{"compound": "YGe(111) on top of cubic LaAlO₃(100), lattice match 2", "method": "ML-r²SCAN+rVV10", "remark": "this method failed a lab check", "work of separation [J/m²]": 1.57}
{"compound": "NbIr(101) on top of CoS₂(100)", "method": "ML-r²SCAN+rVV10", "remark": "this method failed a lab check", "work of separation [J/m²]": 2.96}